Task: estimate the ML-r2SCAN+rVV10 result for C$_{10}$H$_{13}$BiI$_2$O$_2$ in C2/c, No. 15.
Answer: hole effective mass 3.06 m_0

Q: What does ML-r2SCAN give for CeUSbN$_2$ in I4mm, No. 107?
A: The estimated band gap is 0.00 eV.

Task: estimate the ML-r2SCAN+rVV10 result for a cubic YH$_2$(111)/TiSi$_2$(001) [Fddd] stack, fit 2 (remark: this method failed a lab check).
Answer: ideal work of separation 1.97 J/m²

Task: estimate the ML-r2SCAN result for Ba$_3$Zn$_6$Ge$_4$TeO$_{20}$ in C2/m, No. 12.
Answer: low-frequency dielectric constant 11.8

Task: estimate the ML-r2SCAN with HSE06 band edges result for ScB$_{12}$ deposited on InP(001) (remark: this method failed a lab check).
Answer: φ$_{Bn}$ 0.13 eV

Q: What does ML-r2SCAN+rVV10 with HSE06 band edges give for antisite Si on the Zn sublattice (Si$_\text{Zn}$) in Ag$_2$ZnSiTe$_4$ in I$\bar{4}$, No. 82 (growth conditions most conducive to defect formation) (remark: further charges may be stable)?
A: The defect formation enthalpy with the Fermi energy at midgap is 1.48 eV.

Q: What does ML-r2SCAN give for the carbon–copper anti-site defect pair in Al$_3$CuC$_8$ in R$\bar{3}$m, No. 166 (charge: 0)?
A: The close anti-site pair energy is 2.96 eV.

Task: estimate the ML-r2SCAN result for CaLaCu$_2$As$_2$ in P$\bar{3}$m1, No. 164.
Answer: bulk modulus 79 GPa

Task: estimate the ML-r2SCAN result for Ca$_3$Tm$_4$O$_9$ in R3, No. 146.
Answer: optical permittivity ε$_{opt}$ 3.65

Q: What does ML-HSE06 give for a P-site vacancy (V$_\text{P}$) in ZnInPSe in R3m, No. 160 (remark: further charges may be stable)?
A: The (0/+) charge transition level above the VBM is 1.06 eV.

Q: What does ML-PBEsol give for Ni$_2$Be$_3$Si in P$\bar{1}$, No. 2?
A: The resistivity ρ at 300 K is 15.9 μΩ·cm.

Task: estimate the ML-r2SCAN+rVV10 result for monolayer antimonene on Mg(10-10).
Answer: unrelaxed interfacial cleavage energy 0.63 J/m²